{"compound": "amorphous Si69Al17Ca14 oxynitride with 45% N", "method": "ML-r²SCAN+rVV10", "remark": "a learned potential made the glass", "Young's modulus E [GPa]": 140}
{"compound": "Ti₈₀Co₁₀B₇Au₃ amorphous alloy", "method": "ML-r²SCAN", "remark": "a learned potential made the glass; the modulus is about 15% above a fully relaxed glass's", "Young's modulus E [GPa]": 100}
{"compound": "amorphous La76Bi24 oxide", "method": "ML-r²SCAN+rVV10", "remark": "a learned potential made the glass", "Young's modulus E [GPa]": 63}
{"compound": "a-Hf₀.₈₇Mg₀.₁₃O₁.₄₅N₀.₂₈", "method": "ML-r²SCAN+rVV10", "remark": "a learned potential made the glass", "Young's modulus E [GPa]": 154}
{"compound": "amorphous Al58Ni24Sc18 oxide", "method": "ML-r²SCAN+rVV10", "remark": "a learned potential made the glass", "Young's modulus E [GPa]": 138}
{"compound": "amorphous Al83Hf17 oxynitride with 21% N", "method": "ML-r²SCAN+rVV10", "remark": "a learned potential made the glass", "Young's modulus E [GPa]": 171}
{"compound": "amorphous La45Co33Pb22 oxide", "method": "ML-r²SCAN+rVV10", "remark": "a learned potential made the glass", "Young's modulus E [GPa]": 57}
{"compound": "a-GeO₂-ZnO (25 mol% ZnO, balance GeO₂)", "method": "ML-r²SCAN+rVV10", "remark": "a learned potential made the glass", "Young's modulus E [GPa]": 59}